Machine-learning estimates, not calculations

Formula; Functional; Work of separation per unit area [J/m2]
Ba2ZrO4(001)/aluminum niobate (001); surrogate r2SCAN+rVV10; 0.7
tetragonal lead titanate (100)/strontium metaantimonate (10-11); surrogate r2SCAN+rVV10; 1.2
Nb2B3(010)/iridium oxide (110); surrogate r2SCAN+rVV10; 4.9
cesium bromide (110)/lutetium nitride (100); surrogate r2SCAN+rVV10; 0.4